Machine-learning estimates for real and hypothetical materials (not calculations):

MnCO₃ (manganese carbonate) (No. 60), (110) surface
functional: ML-r2SCAN+U
filled surface states above valence top: 0.244 eV

(110)-oriented PdZnMgO₄ surface (No. 74)
functional: ML-r2SCAN meta-GGA
filled surface states above valence top: 0.266 eV

BY7O12 (C2/c), (011) surface
functional: ML-r2SCAN meta-GGA
filled surface states above valence top: 0.478 eV

BaCa7Zr12O32 (Cm), (010) surface
functional: ML-r2SCAN meta-GGA
filled surface states above valence top: 0.58 eV

Zn2Si2SbP3 (C2), (10-1) surface
functional: ML-r2SCAN meta-GGA
filled surface states above valence top: 0.183 eV

(011)-oriented Pd₃Mg₂P₈ surface (No. 2)
functional: ML-r2SCAN+U
filled surface states above valence top: 0.196 eV

(001)-oriented Ti₂BaF₁₀ surface (No. 15)
functional: ML-r2SCAN meta-GGA
filled surface states above valence top: 0.269 eV

CuSeO₄ (copper selenate) (No. 63), (112) surface
functional: ML-r2SCAN+U
filled surface states above valence top: 0.158 eV